These calculated values have been blurred a little, so none is exact

formula; symmetry; case; theory; remark; result
diamond; -; N on C's site next to a vacancy of C; approximate HSE06; -; ε(0/-1) referenced to the valence band edge 3.22 eV
monoclinic HfO2; -; substitutional W on the Hf site next to Si occupying one Hf site; approximate HSE06; -; ε(-1/-2) − E_V 4.66 eV
corundum (Al2O3); -; Hf on Al's site next to interstitial O; approximate HSE06; -; transition level above valence band (+1/-1) 3.51 eV
4H-SiC; P63mc; Cl in place of one C atom next to a N atom occupying a C site; approximate HSE06; Cl_C–N_C(+4) may not be converged; +4/+3 charge-state transition energy above the VBM 1.17 eV
wurtzite AlN; P63mc; 1NN complex of Ti occupying one Al site with a single O atom replacing N; approximate HSE06; -; transition level for 0/-1 relative to the VBM 5.13 eV